compound & symmetry & system & functional & surface energy [J/m²] \\
\hline
Zr2Pd3IrAl2 & Pmc21 & (010) surface & ML-r2SCAN & 1.83 \\
CdBr2 & Pnnm & (010) surface & ML-r2SCAN+rVV10 & 0.26 \\